Neural-network predictions for real and hypothetical materials (not calculations).

* monoclinic Hf2Rh2P3 in #12: ML-r²SCAN reflectance at 633 nm 49.3 %
* tetragonal Co8Ni15Pt13 in #123: ML-r²SCAN reflectance at 633 nm 68.6 %
* rhombohedral Cr2Mn3Rh in #166: ML-r²SCAN reflectance at 633 nm 54.0 %
* cubic Pr3Ta2CrFeNi in #225: ML-r²SCAN reflectance at 633 nm 58.9 %
* tetragonal VPd6In in #123: ML-r²SCAN reflectance at 633 nm 67.6 %
* tetragonal Nb2VGe2 in #127: ML-r²SCAN reflectance at 633 nm 52.7 %
* SrTaS3 in Pnma: ML-r2SCAN+rVV10 reflectance at 633 nm 23.5 %
* rhombohedral WPt2Hf in #166: ML-r²SCAN reflectance at 633 nm 54.4 %
* Y2Cu2Ni3Ge4N in P-4m2: ML-r²SCAN reflectance at 633 nm 48.4 %
* orthorhombic BaIn2GaSi in #44: ML-r²SCAN reflectance at 633 nm 57.6 %
* Ca2CrPt in P4/mmm: ML-r²SCAN reflectance at 633 nm 60.3 %
* Ag12AlSn3 in P4/mmm: ML-r²SCAN reflectance at 633 nm 85.4 %
* rhombohedral Y6Sc6BiTeS10 in #160: ML-r²SCAN reflectance at 633 nm 53.5 %
* W2RhC in P63/mmc: ML-r²SCAN reflectance at 633 nm 59.2 %
* Ca4Tl2Sn5 in P2/m: ML-r²SCAN reflectance at 633 nm 64.6 %
* tetragonal Mg3Pd12Te in #123: ML-r²SCAN reflectance at 633 nm 60.6 %
* orthorhombic BaCuHg2Te4 in #63: ML-r²SCAN reflectance at 633 nm 28.1 %
* orthorhombic Y2IrSn in #71: ML-r²SCAN reflectance at 633 nm 47.8 %
* tetragonal CaSi2Ge2 in #139: ML-r²SCAN reflectance at 633 nm 52.5 %
* orthorhombic Ce3Al7Ni4Sn in #25: ML-r²SCAN reflectance at 633 nm 53.0 %
* cubic Sr3Co4Au4 in #217: ML-r²SCAN reflectance at 633 nm 56.5 %
* Mn4Fe4Co4GeSb3 in P4mm: ML-r²SCAN reflectance at 633 nm 50.8 %
* hexagonal ZnFe3As4Pd4 in #187: ML-r²SCAN reflectance at 633 nm 54.4 %
* monoclinic Mg3Ge6Pt9AuC in #11: ML-r²SCAN reflectance at 633 nm 54.8 %